cubic Na2S (111)/Sr2OS (001) [P4/nmm] / ML-r²SCAN+rVV10 with HSE06 band edges / valence offset (film less substrate): -0.11 eV
cubic PbTiO3 (110)/orthorhombic SrTa2O6 (100) / ML-r²SCAN+rVV10 with HSE06 band edges / valence offset (film less substrate): 1.44 eV
I-42d AgGaSe2(101) on I41/a HfGeO4(001) / ML-r²SCAN+rVV10 with HSE06 band edges / valence offset (film less substrate): 3.51 eV
hexagonal CdBr2 (0001) [4H polytype]/orthorhombic ThSe2 (100) / ML-r²SCAN+rVV10 with HSE06 band edges / valence offset (film less substrate): -1.67 eV
P-3m1 SnS2(0001) on R-3 ZnGeO3(0001) / ML-r²SCAN+rVV10 with HSE06 band edges / valence offset (film less substrate): -0.37 eV
rhombohedral Bi2Se3 (0001)/orthorhombic BeO2H2 (011) / ML-r²SCAN+rVV10 with HSE06 band edges / valence offset (film less substrate): 2.44 eV
I-42d AgAlTe2(110) on P3221 SiO2(10-10) / ML-r²SCAN+rVV10 with HSE06 band edges / valence offset (film less substrate): 3.71 eV
rhombohedral RbYS2 (0001)/cubic GaAs (110) / ML-r²SCAN+rVV10 with HSE06 band edges / valence offset (film less substrate): 0.90 eV